Machine-learning estimates, not calculations

Formula, Case, Theory, Remark, Transition level above valence band (+3/+2) [eV]
alpha-quartz GeO2, Cu_Ge-S_O complex, estimated HSE06, shallow levels aren't counted, 0.74